In place of calculations or measurements, all entries below give a machine-learned model's estimate of what the named method would yield. Some random noise has been added.

The ML-estimated HSE06 prediction for the binding energy of the added interstitial of an interstitial vanadium atom added to a complex of one vacancy and one Al on adjoining lattice sites in diamond cubic elemental silicon (remark: all defects neutral) is 2.0 eV.
In ML-estimated HSE06, the binding energy (positive if they attract) (between neutral defects) associated with C on As's site next to interstitial Cl in zinc-blende AlAs (F-43m) is 1.0 eV.
Modelling Pt(i)-P(Y) in C-type Y2O3 with ML-estimated HSE06, one finds that the binding energy (positive if they attract) (between neutral defects) is about 3.9 eV.
Evaluating the sequential binding energy (energy with which the preformed neutral cluster holds one further neutral interstitial) for the vacancy-centred C2V cluster in diamond-cubic Ge (Fd-3m) with one Ta atom in an interstitial position attached with ML-estimated HSE06 gives about 5.7 eV.
For a film of CuAu(101) on yttrium hexaboride (111) with Al at an areal density of 6.1 nm^-2 at the interface (remark: this method has passed no lab check, and failed one on pairs that react), the ML-estimated r2SCAN+rVV10 relaxed separation energy per unit area is about 1.8 J/m2.
Estimated interfacial segregation energy (energy at the preferred interface site, taking the semiconductor interior as zero) for the Sc interstitial in the interfacial region of trichromium silicide/silicon(110) (remark: an idealized interface) (ML-estimated r²SCAN): -2.7 eV.
For Cu on B's site next to F on As's site in cubic BAs (F-43m), the pairing energy for neutral defects (energy cost of separating the pair) at the ML-estimated HSE06 level of theory is 2.63 eV.
ML-estimated HSE06 puts the interstitial binding energy (relative to the existing neutral cluster and a distant neutral interstitial, positive if bound) for a dopant-vacancy complex of composition SiV in Ge with a single Zn interstitial attached at 4.7 eV.
According to ML-estimated HSE06, the binding energy (positive if they attract) (between neutral defects) for the H-Si pair (H_i–Si_Se) in 2H-tungsten(IV) selenide equals about 2.2 eV.
As for As substituting for Si at the plane of contact between Ni4B3 (relaxed from COD 1510942) and silicon(001) (remark: an idealized interface), the best-site segregation energy (interface minus semiconductor interior) with ML-estimated r²SCAN comes out at -0.4 eV.
Next is the Zn_i defect where a-Ba0.8La0.2O1.1 meets silicon(001) (remark: an idealized interface; a learned potential made the glass), where ML-estimated r²SCAN puts the segregation energy (minimum dopant energy over interface sites minus its energy within the semiconductor) at -1.1 eV.
As for B on a host lattice site located at the silicon(111)/platinum monogermanide boundary (remark: an idealized interface), the segregation energy (minimum dopant energy over interface sites minus its energy within the semiconductor) with ML-estimated r²SCAN comes out at -0.69 eV.
For the interfacial dopant segregation energy of an interstitial F atom at the interface that silicon(111) forms with tungsten diphosphide (remark: an idealized interface), ML-estimated r²SCAN yields -1.5 eV.
For reference, the ML-estimated HSE06 binding energy (positive if they attract) (between neutral defects) for interstitial Fe next to interstitial Au in monoclinic Ga2O3 is 1.4 eV.
